Machine-learning estimates, not calculations

ZrO2 (space group P42/nmc), mobile interstitial Co in the +1 charge state, tetragonal by ML-predicted r2SCAN -> migration barrier 2 eV
HfO2 (space group Pca21), Ru migration by the interstitial mechanism, polar orthorhombic, charge +2 by ML-estimated HSE06 -> migration barrier 3.24 eV